Machine-learning estimates, not calculations

Q: What does surrogate r²SCAN+rVV10 give for C-terminated antiperovskite-structured Ti₃AlC(111) covered by Mo(110) (remark: this method has passed no lab check, and failed one on pairs that react)?
A: The work of separation is 5.39 J/m².

Q: What does surrogate r²SCAN+rVV10 give for cubic GaAs(110)/rhombohedral GaGeTe(0001)?
A: The work of separation is 0.22 J/m².

Q: What does surrogate r²SCAN+rVV10 give for cubic SmRh(110)/trigonal La₂O₃(0001) (remark: this method failed a lab check: work of separation)?
A: The work of separation is 1.5 J/m².

Task: estimate the surrogate r²SCAN+rVV10 result for cubic Nb₃Al₂C(110)/cubic Sc₄C₃(110) (remark: this method failed a lab check: work of separation).
Answer: work of separation 3.28 J/m²

Task: estimate the surrogate r²SCAN+rVV10 result for cubic Li(110)/tetragonal V₅Si₃(101).
Answer: work of separation 2.06 J/m²

Q: What does surrogate r²SCAN+rVV10 give for hexagonal MoC(101̄0)/hexagonal NdGa₂(0001)?
A: The work of separation is 3.67 J/m².

Q: What does surrogate r²SCAN+rVV10 give for hexagonal Sr(101̄0)/cubic Nb₃Pt(100)?
A: The work of separation is 2.21 J/m².

Q: What does surrogate r²SCAN+rVV10 give for Re-terminated rhenium diboride-structured ReB₂(0001) covered by Y(0001) (remark: this method has passed no lab check, and failed one on pairs that react)?
A: The work of separation is 3.48 J/m².

Task: estimate the surrogate r²SCAN+rVV10 result for cubic C(100)/orthorhombic SrSnO₃(010).
Answer: work of separation 3.7 J/m²

Q: What does surrogate r²SCAN+rVV10 give for W(110) [Pm3̄n]/orthorhombic W₂C(010)?
A: The work of separation is 5.82 J/m².

Q: What does surrogate r²SCAN+rVV10 give for hexagonal Ti₃SiC₂(0001)/cubic Cu(100)?
A: The work of separation is 4.33 J/m².

Q: What does surrogate r²SCAN+rVV10 give for trigonal Zr₅Te₆(101̄0)/cubic Fe₃Si(111)?
A: The work of separation is 2.48 J/m².

Task: estimate the surrogate r²SCAN+rVV10 result for orthorhombic Zn₂PN₃(100)/hexagonal GaN(101̄0).
Answer: work of separation 1.52 J/m²

Q: What does surrogate r²SCAN+rVV10 give for Sr(111) on LiAlO2(100) (γ-LiAlO2 structure) (remark: this method failed a lab check: a work of adhesion's change between two substrates)?
A: The work of separation is 0.36 J/m².

Q: What does surrogate r²SCAN+rVV10 give for cubic SrSe(100)/cubic PbTe(100)?
A: The work of separation is 0.8 J/m².

Task: estimate the surrogate r²SCAN+rVV10 result for orthorhombic Ag₂BaSnSe₄(001)/trigonal GeO₂(101̄1).
Answer: work of separation 0.92 J/m²